Pbcn AlTaO4(010) on Ia-3 Ho2O3(110)
functional: ML-r2SCAN+rVV10 with HSE06 band edges
remark: 4f levels left out
Ev(AlTaO4) - Ev(Ho2O3): -0.05 eV

Ge5Co2Ga (I4/mcm, No. 140), (411)-oriented surface
functional: ML-LDA
work function Φ: 4.64 eV

tantalum nitride (100)/1L bismuth telluride contact
functional: ML-r2SCAN+rVV10
unrelaxed W_sep: 1.54 J/m²

KSb0.5Ta0.5O3/Sr0.5Pb0.5Hf0.5Ge0.5O3 interface (substrate: NdGaO3(001))
functional: an ML model of a dielectric-dependent hybrid with spin–orbit coupling
remark: this method failed a lab check
Ec(Sr0.5Pb0.5Hf0.5Ge0.5O3) - Ec(KTa0.5Sb0.5O3): 0.06 eV

SrBa2As4 (Fdd2, No. 43), silver-on-arsenic substitution
functional: ML-DD-RSH-CAM
remark: further charges may be stable
transition level ε(0/−1) measured from the VBM: 0.88 eV

Ca0.5Sr0.5HfO3/silver niobate interface (substrate: PbSn0.5Ti0.5O3(001))
functional: an ML model of a dielectric-dependent hybrid with spin–orbit coupling
remark: this method failed a lab check
Ev(Sr0.5Ca0.5HfO3) - Ev(AgNbO3): -1.23 eV

MgTeO4 (P31m, No. 157)
functional: ML-r2SCAN
mh*: 3.5 m_0

AlGa4CuTe8 (P-3, No. 147)
functional: ML-r2SCAN
αV/3 at 300 K: 10.3 10⁻⁶/K